According to ML-r2SCAN with HSE06 band edges, interstitial O in Ra3V2O8 (R-3m) (remark: further charges may be stable) has a transition level above valence band (+1/0) of 1.06 eV.